Crystal, Symmetry, Case, Method, Remark, Result
V3Sb(100) (Pm-3n) grown on TaC(100) (Fm-3m), -, -, ML-r²SCAN+rVV10, this method failed a lab check, interfacial work of separation 3.1 J/m^2
GaSiSeS glass (atomic ratio Ga:Si:Se:S = 8:5:79:8), -, -, ML-r²SCAN+D3, a learned potential made the glass, E_form -0.1 eV atom⁻¹
tetragonal NO4Tb, P-421m, -, ML-r²SCANh, -, static dielectric constant 8
orthorhombic GeO3Pu, Pbam, -, ML-hybrid DFT (HSE06), -, static dielectric constant 19
LuGa/amorphous SiO2, -, -, ML-DFT (r2SCAN), a learned potential made the glass; this method failed a lab check, effective work function 3.5 eV
tetragonal Fe3Ni15Rh3Y2Zn7, I4/mmm, -, ML-DFT (r2SCAN), -, ω_p 3.0 eV
orthorhombic O12Rb2Sb2UW, Pmc21, -, ML-r²SCANh, -, estimated bandgap 3.3 eV
Co2Te3O8, C2/c, V on Co's site, ML-r²SCAN with HSE06 band edges, further charges may be stable, acceptor ionization energy (0/-1) 3.1 eV
CuMgC, P1, -, ML-hybrid DFT (HSE06), -, estimated bandgap 0.0 eV
Dy2Cu(SeO4)2(ZrO3)2, P-1, at 300 K, ML-DFT (r2SCAN), -, lattice thermal conductivity κ_l in the absence of isotopic disorder 2.7 W/m·K
amorphous Si76Al24 oxynitride with 9% N, -, -, an ML model of a learned potential, -, ρ 2.4 g/cm³
trigonal AgAl6Er2Ga6Y2, P31m, -, ML-DFT (r2SCAN), -, shear modulus 50 GPa
orthorhombic Be4Br12CsRb3, Pnn2, "(100) slab, from the bulk band edges", ML-hybrid DFT (HSE06), -, IP 7.2 eV
hexagonal O9Si3SnTl2, P63/m, -, ML-DFT (r2SCAN), -, E_form -2.4 eV atom⁻¹
Rh, P63/mmc, dilute Ba solute, ML-DFT (r2SCAN), -, heat of solution with respect to the pure elemental solute 4.0 eV
"crystalline ZrC/amorphous HfSiO4, interfacial oxygen 2 nm⁻²", -, -, ML-DFT (r2SCAN), a learned potential made the glass, unrelaxed work of separation 2.4 J/m^2
triclinic Mo3NaO16P3, P-1, -, ML-r²SCAN+U, without LO-TO splitting, highest optical phonon frequency at Γ 1181 cm⁻¹
"B–Ca–Y–O–N glass (21.5 at.% B, 14.3 at.% Ca, 11.9 at.% Y, 27.7 at.% O and 24.5 at.% N)", -, -, ML-DFT (r2SCAN), a learned potential made the glass, static dielectric constant ε_0 13
monoclinic Ce5Mg4Sc10Ta2, C2/c, -, ML-DFT (r2SCAN), -, bulk elastic modulus 49 GPa
"Sn–Zr–Ga–O glass (15.4 at.% Sn, 14 at.% Zr, 4.8 at.% Ga and 65.9 at.% O)", -, -, ML-DFT (r2SCAN), a learned potential made the glass, static dielectric constant ε_0 17
LuI2, P-3m1, -, ML-r²SCAN+D4, -, bulk elastic modulus 18 GPa
rhombohedral AsNa4S8Sc3, R-3m, -, ML-DFT (r2SCAN), -, estimated bandgap 2.1 eV
ZrSiS–1L MoSe2 interface, -, -, ML-r²SCAN+rVV10, -, unrelaxed work of separation W_sep 0.3 J/m^2
trigonal PbSe6Ti3, P-31m, -, ML-DFT (r2SCAN), -, shear modulus 26 GPa